Estimated by a model fitted to DFT

We ran ML-predicted r²SCAN+rVV10 on Sr(111) on MgB-terminated aluminium diboride-type MgB2(10−14) (remark: this method has passed no lab check, and failed one on pairs that react) and found that its work of interfacial separation per unit area is 1.68 J/m².

We ran ML-predicted r²SCAN+rVV10 on TaSb2(10-1) (C2/m) deposited on Nb5Se4(100) (I4/m) and found that its interface separation energy is 0.45 J/m².

We ran ML-predicted r²SCAN+rVV10 on YP(100) (Fm-3m) deposited on AlP(100) (F-43m) (remark: this method failed a lab check: work of separation) and found that its interface separation energy is 1.39 J/m².

When Ta2GaC(0001) (P63/mmc) deposited on Tc(0001) (P63/mmc) is calculated with ML-predicted r²SCAN+rVV10, the interface separation energy is 5.57 J/m².

When P-6m2 LiPd(10-10) on Fm-3m Co2MnSi(110) is calculated with ML-predicted r²SCAN+rVV10, the interface separation energy is 3.77 J/m².

We ran ML-predicted r²SCAN+rVV10 on R-3c Ti2O3(11-20) on P63/mmc Tl(0001) and found that its interface separation energy is 0.51 J/m².

We ran ML-predicted r²SCAN+rVV10 on TiSe(10-10) (P63/mmc) deposited on BaAl2Te4(100) (P4/nbm) (remark: this method failed a lab check: work of separation) and found that its interface separation energy is 0.51 J/m².

When TaN(100) (Fm-3m) deposited on MnGa(001) (P4/mmm) is calculated with ML-predicted r²SCAN+rVV10, the interface separation energy is 2.96 J/m².